According to ML-r2SCAN+D3, amorphous Ga19Te81 (remark: a learned potential made the glass) has an estimated Eg (without band tails) of 0.92 eV.
According to ML-HSE, amorphous SiMgSrOxNy (Si:Mg:Sr = 69:18:13, O:N = 88:12) (remark: a learned potential made the glass) has an estimated electronic gap counting tail states of 4.73 eV.
At the ML-r²SCAN level, amorphous Al58Si36Ta6 oxide (remark: a learned potential made the glass) shows an estimated electronic gap counting tail states of 4.23 eV.
At the ML-HSE level, amorphous As19Te66S15 (remark: a learned potential made the glass) shows an estimated Eg (without band tails) of 1.34 eV.
At the ML-r²SCAN level, amorphous Al0.44Sr0.28Si0.28O1.5 (remark: a learned potential made the glass) shows an estimated electronic gap counting tail states of 4.20 eV.
At the ML-r²SCAN level, amorphous Al43Y39Si14Ta4 oxide (remark: a learned potential made the glass) shows an estimated electronic gap counting tail states of 4.34 eV.
At the ML-r²SCAN level, amorphous SiMgOxNy (Si:Mg = 69:31, O:N = 73:27) (remark: a learned potential made the glass) shows an estimated electronic gap counting tail states of 3.49 eV.
According to ML-r²SCAN, amorphous GaYOxNy (Ga:Y = 79:21, O:N = 71:29) (remark: a learned potential made the glass) has an estimated electronic gap counting tail states of 2.63 eV.
At the ML-HSE level, amorphous La0.41Mg0.31Ta0.28O1.625 (remark: a learned potential made the glass) shows an estimated electronic gap counting tail states of 5.05 eV.
According to ML-HSE, amorphous Ge20Sb23Te57 (remark: a learned potential made the glass) has an estimated Eg (without band tails) of 1.21 eV.
At the ML-HSE level, amorphous Si0.56Al0.36Y0.08O1.78 (remark: a learned potential made the glass) shows an estimated electronic gap counting tail states of 5.78 eV.
At the ML-r²SCAN level, amorphous Al0.44La0.29Ge0.27O1.635 (remark: a learned potential made the glass) shows an estimated electronic gap counting tail states of 4.05 eV.
According to ML-HSE, amorphous As9Ge21Se48Si22 (remark: a learned potential made the glass) has an estimated Eg (without band tails) of 2.09 eV.
According to ML-HSE, amorphous As27Se41Si8Te24 (remark: a learned potential made the glass) has an estimated Eg (without band tails) of 1.92 eV.
At the ML-HSE level, amorphous Sb42Si19Se39 (remark: a learned potential made the glass) shows an estimated Eg (without band tails) of 1.64 eV.
According to ML-HSE, amorphous Si38S62 (remark: a learned potential made the glass) has an estimated Eg (without band tails) of 3.60 eV.